# Approximate values from a learned model for possibly hypothetical materials

With ML-r2SCAN+rVV10, we obtain for monoclinic C5H3ClCuNTe (P21/c, No. 14) an electron effective mass of 3.8 m_e. With ML-r2SCAN+rVV10, we obtain for Cs5PuWBr2Cl11 (Cm) an electron effective mass of 18.2 m_e. With ML-r2SCAN+rVV10, we obtain for CsRbBa2Bi2 (P4mm) an electron effective mass of 0.203 m_e. With ML-DFT-r2SCAN, we obtain for MgZn3Sn8F24 (P21/c) an electron effective mass of 1.42 m_e.